ML estimates for real and hypothetical materials (not simulated directly).

ML-HSE06 predicts that an In-on-Sn substitution in silver tin titanium sulfide (Ag2SnTiS4) in Pmn21 (remark: further charges may be stable) has a transition level ε(1+/0) measured from the VBM of 0.63 eV.
ML-DD-RSH-CAM predicts that a vacancy on the Ag sublattice in sodium silver gadolinium bromide (Na2AgGdBr6) in P21/c (remark: further charges may be stable) has a transition level ε(1+/0) measured from the VBM of 0.83 eV.
ML-r2SCAN gives a dilute Si solute in Sr in Im-3m a solution energy relative to the elemental solute of -0.13 eV.
ML-r2SCAN+rVV10 gives a-Ge–As–Te–S (21 at.% Ge, 7 at.% As, 38 at.% Te and 34 at.% S) (remark: a learned potential made the glass) a per-atom formation energy of -0.08 eV per atom.
ML-r2SCAN gives a largely disordered CrNb electrode on amorphous Al2O3, with 7 interfacial O atoms per nm² (remark: a learned potential made the glass; this method failed a lab check) an eWF of 4.42 eV.
ML-r2SCAN with HSE06 band edges gives interstitial S in Zn5Se4S in R3m (at the defect's most favorable μ limit) (remark: further charges may be stable) a formation energy ΔE_f with the Fermi level at the center of the bandgap of 2.08 eV.
ML-r2SCAN+rVV10 with HSE06 band edges gives In on Hg's site in HgIn2Se4 in Fddd (remark: further charges may be stable) a transition level ε(1+/0) measured from the VBM of 1.44 eV.
ML-r2SCAN+rVV10 predicts that the TiN(110)–ML SnSe interface has an unrelaxed work of adhesion of 3.06 J m⁻².
an ML model of a learned potential predicts that a-Al0.44Si0.38Ti0.18Ox has a density (d) of 2.69 g/cm3.
ML-r2SCAN+rVV10 gives a-Ge–Si–Te–Se (11 at.% Ge, 17 at.% Si, 53 at.% Te and 19 at.% Se) (remark: a learned potential made the glass) a Young's modulus of 16.4 GPa.
ML-r2SCAN predicts that Cs2Sc2Sb2O7 in P-3m1 has a shear modulus G of 18.5 GPa.
ML-r2SCAN+rVV10 with HSE06 band edges gives O on F's site in CdP2F12 in P-1 (remark: further charges may be stable) an acceptor ionization energy (0/1−) of 4.06 eV.
ML-r2SCAN gives Ba4CaGe5O15 in P4/mmm a high-frequency dielectric constant ε_∞ (r2SCAN) of 4.36.
ML-HSE06 on a learned potential's paths predicts that S migration by the vacancy mechanism in InFe2BiSe3S3 in P1 (charge: -2, path: the easiest) has a migration energy of 1.12 eV.
ML-r2SCAN gives the (001) surface plane of aluminum bismuth phosphide (Al3BiP2) in Pmmn a vacuum work function of 4.75 eV.
ML-HSE06+SOC predicts that the AlxGa1−xAs (x = 0.1875)/GaAs1−xPx (x = 0.8125) heterojunction on a (001) GaAs substrate (remark: this method failed a lab check) has a valence-band offset (first layer minus the second layer) of 0.11 eV.
ML-r2SCAN+U+rVV10 gives C2H6MnO6Se in Fddd an incompressibility of 33.0 GPa.
ML-r2SCAN predicts that In4AgGa2 in Cmmm has a free-carrier plasma frequency of 7.30 eV.
ML-r2SCAN predicts that the (010) surface plane of vanadium molybdenum silicide (VMoSi4) in P2 has a surface energy per unit area of 2.15 J m⁻².
ML-r2SCAN on a learned potential's paths predicts that V_Zn migration in YAg4Zn2 intermetallic in I4/mmm (path: the easiest) has a migration energy of 0.66 eV.
ML-DD-RSH-CAM predicts that H at an interstitial site in AlGa3As4Se12S4 in R3c (remark: further charges may be stable) has a transition level ε(1+/0) measured from the VBM of 1.57 eV.
ML-r2SCAN predicts that Na4Y3P6H14Ir8 in P-1 has an effective mass of a hole (m*_h) of 1.98 m₀.
ML-HSE06 with spin-orbit coupling predicts that Hg4Bi4Pd9Au6 intermetallic in R-3m has an estimated VBM–CBM gap of 0.00 eV.
ML-r2SCAN with HSE06's shift gives a-As–Sb–Te (2 at.% As, 28 at.% Sb and 70 at.% Te) (remark: a learned potential made the glass; this method failed a lab check) an estimated optical band gap (Tauc) of 0.56 eV.
ML-r2SCAN gives Dy15Si2Ge4B3O39 in Pc (remark: 4f levels left out) an estimated VBM–CBM gap of 4.79 eV.
ML-r2SCAN predicts that cesium potassium gallium hydride (CsKGa2H8) in Cmc21 has a m_e* of 0.73 m₀.
ML-r2SCAN gives La2Mg3CoPAu in Pmm2 a heat of formation of -0.60 eV per atom.
ML-r2SCAN predicts that Na2Zn6B4O13 in Fm-3m has a lattice contribution to the thermal conductivity at 300 K (directional average, single isotope per element, r2SCAN + BTE) of 2.34 W/mK.
ML-HSE06 predicts that a S-on-Br substitution in CaBr2·6H2O in P321 (remark: further charges may be stable) has a transition level ε(1+/0) measured from the VBM of 1.61 eV.
ML-r2SCAN gives amorphous Si72Ta21Al7 oxynitride with 11% N (remark: a learned potential made the glass) a ΔE_form of -2.67 eV per atom.
ML-r2SCAN gives a-B0.43Si0.28Ta0.29Ox (remark: a learned potential made the glass) a total dielectric constant (electronic + ionic) of 6.83.
ML-r2SCAN+rVV10 with HSE06 band edges predicts that the Al(111)–ML SnS2 interface (remark: this method failed a lab check) has a Schottky barrier height for electrons of 0.88 eV.